Predictions of a model fitted to DFT for known or invented materials (not simulated directly)

ML-DFT-HSE06 gives the (0001) facet of Zn₂IrAl₃O₈ [R3̄m, rhombohedral] (from the bulk band edges) a VBM depth below vacuum of 5.03 eV.
ML-r2SCAN+rVV10 gives the (001) facet of CsSnAs [C2/m, monoclinic] (from the bulk band edges) a VBM depth below vacuum of 2.06 eV.
ML-DFT-HSE06 gives the (001) facet of AlPO₃ [P1̄, triclinic] (from the bulk band edges) a VBM depth below vacuum of 7.06 eV.
ML-DFT-HSE06 gives the (100) surface of MgNb2O6 [P42/mnm] (from the bulk band edges) a VBM depth below vacuum of 8.84 eV.